Rough figures, taken from calculations and perturbed at random

| Compound | Symmetry | System | Functional | Remark | Transition level above valence band (-2/-3) [eV] |
|---|---|---|---|---|---|
| α-Al2O3 | No. 167 | silicon incorporated on the aluminum sublattice | approximate DFT-HSE06 | some electrons of Si_Al(-2) may be the host's own; some electrons of Si_Al(-3) may be the host's own | 7.79 |
| monoclinic HfO2 | No. 14 | complex formed by calcium incorporated on the hafnium sublattice and silicon incorporated on the hafnium sublattice | approximate DFT-HSE06 | some electrons of Ca_Hf–Si_Hf(-3) may be the host's own | 5.75 |